Surrogate-model predictions

bulk hexagonal BN, In on B's site next to Si on B's site; ML-estimated HSE06; complex binding energy, In_B(0) + Si_B(+1) → In_B–Si_B(+1) 0.25 eV